{"compound": "LiSe₆Cl₂", "space_group": "P2", "method": "ML-HSE06 hybrid DFT", "predicted VBM–CBM gap [eV]": 1.79}
{"compound": "C₉H₄SiN₂O₄", "space_group": "P2₁/c", "method": "ML-HSE06 hybrid DFT", "predicted VBM–CBM gap [eV]": 3.22}